Properties predicted by machine learning for real and hypothetical materials (not simulated directly):

Crystal	Symmetry	Theory	ρ × λ (worst axis) [×10⁻¹⁶ Ω m²]
Sr6ZnIn3	P2_1/m	ML-r²SCAN	123
Sr2PdGa3	Pmm2	ML-r2SCAN+rVV10	26.6
Pt2Ni	Pnma	ML-r²SCAN	12.6
Y12In10Si5P24	P4/mmm	ML-r²SCAN	161